Q: What does ML-r²SCAN give for Fe5 Rh1 Zr4 (space group No. 123)?
A: The formation energy per atom is -0.1 eV atom⁻¹.

Task: estimate the ML-HSEsol result for Mg31 O24 S8 Si1 (space group No. 35).
Answer: formation energy per atom -2.5 eV atom⁻¹

Q: What does ML-r²SCAN+rVV10 give for Cs3 Ni1 S2 (space group No. 136)?
A: The formation energy per atom is -1.0 eV atom⁻¹.

Task: estimate the ML-r²SCAN result for Ca8 Ga2 O7 Rh1 Ti1 (space group No. 166).
Answer: formation energy per atom -2.4 eV atom⁻¹

Q: What does ML-r²SCAN+rVV10 give for Rb5LiI6 (space group C2/m)?
A: The formation energy per atom is -1.6 eV atom⁻¹.

Task: estimate the ML-r²SCAN result for Sr2NiPdB2N2 (space group Pccm).
Answer: formation energy per atom -0.9 eV atom⁻¹

Q: What does ML-r²SCAN+rVV10 give for H20 N4 O20 Si28 Sr1 Ti2 (space group No. 121)?
A: The formation energy per atom is -1.4 eV atom⁻¹.

Q: What does ML-r²SCAN+rVV10 give for GdTa2O6 (space group P-1)?
A: The formation energy per atom is -3.3 eV atom⁻¹.